1. InSiP3 [Pnma], nitrogen substitutional on phosphorus, in the growth that favours it most: ML-r2SCAN with HSE06 band edges (remark: further charges may be stable) formation energy with Fermi level in mid gap 1.87 eV
2. a-(SrO)0.432(SiO2)0.358(MgO)0.158(La2O3)0.053: ML-HSE06 (remark: a learned potential made the glass) predicted gap with tail states 5.18 eV
3. a-(ZnO)0.568(HfO2)0.339(Al2O3)0.093: ML-r2SCAN with HSE06's shift (remark: a learned potential made the glass; this method failed a lab check) predicted Tauc gap 3.99 eV
4. ullmannite-type NiSbSe, neutral selenium-site vacancy, Se-rich: ML-r²SCAN formation energy 1.98 eV
5. Na3MgZn2P3 [Cmcm], (112) surface: ML-r²SCAN surface energy 0.60 J/m²
6. ZrO2–crystalline NiRu interface: ML-r²SCAN (remark: a learned potential made the glass; this method failed a lab check) effective work function 4.53 eV
7. In3RhEr2 [Pmma]: ML-r²SCAN bulk modulus 83 GPa
8. GaBiY2O6 [P21/c], at 300 K: ML-r²SCAN isotopically pure lattice thermal conductivity 2.93 W/(m K)
9. amorphous Co47B27Cr26: ML-r²SCAN (remark: a learned potential made the glass) formation energy 0.07 eV/atom
10. AuPtCa4 [P4/mmm], Pt_Ca + Ca_Pt antisite pair, charge: 0: ML-r²SCAN energy to exchange two nearby atoms 3.28 eV
11. C8H6AgMn3O2 [P21/c]: ML-r2SCAN+rVV10 formation energy -0.24 eV per atom
12. TaN(100) contact to MoSe2 monolayer: ML-r2SCAN+rVV10 with HSE06 band edges (remark: this method failed a lab check) electron barrier 0.46 eV
13. Zr8Lu2Ba3O9 (110) [P2/c]: ML-r²SCAN surface energy 1.05 J/m²
14. MgSe2(100) [Pa-3] covered by ZrO2(101) [P42/nmc]: ML-r2SCAN+rVV10 with HSE06 band edges valence offset (film less substrate) -2.83 eV
15. Sc6Nb2Ga12GeO33 [C2/m], (100) surface: ML-PBEsol ionization energy 5.23 eV
16. Co2Y7S2 (100) [Imm2]: ML-r²SCAN work function 2.95 eV
17. Co4KSi4 (100) [I4/m]: ML-r²SCAN surface energy 1.11 J/m²
18. Ni11Tc7CoLa12 [P-3]: ML-r²SCAN predicted band gap 0.00 eV
19. B4Se (01-12) [R-3m]: ML-r²SCAN surface energy 1.54 J/m²
20. AlGaN2(0001)/C49-TiSi2 interface: ML-r2SCAN with HSE06 band edges (remark: this method failed a lab check) electron barrier 1.27 eV
21. Ag(111) [Fm-3m]/Ca2Si(001) [Pnma] stack: ML-r2SCAN+rVV10 with HSE06 band edges (remark: this method failed a lab check) electron barrier 0.50 eV
22. Ca7MgO16 (110) [P1], from the bulk band edges: ML-r²SCAN ionization energy 4.76 eV
23. GaZn2AgO4 [I-42m], fluorine substitutional on oxygen: ML-r2SCAN with HSE06 band edges (remark: further charges may be stable) transition level above valence band (+1/0) 1.61 eV
24. amorphous Al81La19 oxide: ML-r²SCAN (remark: a learned potential made the glass) static dielectric constant 11.8